Predictions of a model fitted to DFT for real and hypothetical materials (not first-principles results)

Calculations on amorphous Hf-Mg-Ti-O (cation ratio Hf:Mg:Ti = 65:23:12) with ML-r2SCAN+rVV10 (remark: a learned potential made the glass) yield an energy of formation of -3.55 eV atom⁻¹.